crystal, space group, system, theory, remark, result
TiCo2V, Fm-3m, (1 1 1) slab, ML-r²SCAN, -, surface energy γ 2.74 J/m²
KMoTe5, P2_1/c, -, ML-r²SCANh, without LO-TO splitting, highest-frequency Γ mode without LO–TO splitting 234 1/cm
MgV3AgF14, P-1, -, ML-r²SCAN, -, effective mass of a hole (m*h) 14.5 m₀
Pb(111) on ZrN(110) (rock salt structure), -, -, ML-r²SCAN+rVV10, this method failed a lab check, work of separation 1.81 J/m²